Surrogate-model predictions

Q: What does ML-estimated HSE give for Al on Ge's site next to a vacancy of Ge in zinc-blende SiGe in F-43m (an ordered alloy)?
A: The binding energy for Al$_{\mathrm{Ge}}$[1−] + V$_{\mathrm{Ge}}$[0] -> (Al$_{\mathrm{Ge}}$-V$_{\mathrm{Ge}}$)[1−] (energy released on pairing) is 0.43 eV.

Task: estimate the estimated HSE result for a pair made of substitutional Lu on the Al site and interstitial vanadium in wurtzite AlN.
Answer: binding energy for Lu$_{\mathrm{Al}}$[0] + vanadium$_{\mathrm{i}}$[1+] -> (Lu$_{\mathrm{Al}}$-vanadium$_{\mathrm{i}}$)[1+] (energy released on pairing) 0.46 eV

Q: What does ML-HSE give for Cl on C's site next to Sb on C's site in 4H-SiC in P63mc (remark: shallow levels aren't counted)?
A: The (0/1+) level relative to the valence band maximum is 2.49 eV.

Q: What does surrogate HSE give for a pair made of interstitial Li and interstitial Li (Li$_{\mathrm{i}}$–Li$_{\mathrm{i}}$) in diamond-cubic Ge in Fd-3m?
A: The binding energy for p-type limit, E$_{F}$ = E$_{v}$ (energy released on pairing) is -0.24 eV.

Task: estimate the ML-predicted HSE result for a pair made of substitutional Sc on the In site and substitutional Zr on the In site (ScIn–ZrIn) in cubic In$_{2}$O$_{3}$.
Answer: binding energy for Fermi level at the host's own trapped hole's level (energy released on pairing) -0.14 eV

Q: What does surrogate HSE give for a pair made of a Ga self-interstitial and interstitial Li (Ga$_{\mathrm{i}}$–Li$_{\mathrm{i}}$) in β-Ga$_{2}$O$_{3}$ in C2/m?
A: The binding energy for E$_{F}$ = E$_{v}$ + E$_{g}$/2 (energy released on pairing) is -0.84 eV.

Q: What does ML-estimated HSE give for a pair made of a N-site vacancy and a N-site vacancy (VN–VN) in wurtzite GaN?
A: The binding energy for V$_{\mathrm{N}}$[1+] + V$_{\mathrm{N}}$[3+] -> (V$_{\mathrm{N}}$-V$_{\mathrm{N}}$)[4+] (energy released on pairing) is -0.88 eV.

Q: What does ML-predicted HSE give for Nb on Ga's site next to interstitial Cr in zinc-blende GaAs in F-43m?
A: The binding energy for Nb$_{\mathrm{Ga}}$[1+] + Cr$_{\mathrm{i}}$[1+] -> (Nb$_{\mathrm{Ga}}$-Cr$_{\mathrm{i}}$)[2+] (energy released on pairing) is 0.2 eV.